Estimates, from a fitted model

For each compound: ML-estimated hardness [GPa]; ML-estimated thermal conductivity k [W/(m K)]; ML-estimated shear modulus [GPa]
ScB2C2 (P4/mbm) | 5.6 55 109
TeS | 1.03 1.91 12.4
CaGeS3 | 2.54 1.69 20.5
Mn4O | 6.9 9.2 70
Pt3N | 5.3 20.6 70
BN0.8O0.2 | 22.8 52 79
Co1.41Cr0.59FeGe (Fm-3m, cubic) | 6.3 10.6 79
Ga4GeC4 (P63mc) | 9.4 8.7 87
BMnCrCoNi | 7.6 7.8 106
Au3CdTa3Eu3 | 3.37 5.7 32.4
TiZrHf | 2.47 18.3 39.9
Zn0.04Fe0.96N4 | 3.55 7.5 22.8
Ge3Au2 | 2.91 21.9 27.9
Ti0.38Nb0.62C | 31.6 41.7 211
Ti0.7Al0.3N | 21.0 29.3 187
NbB6 | 27.1 40.0 128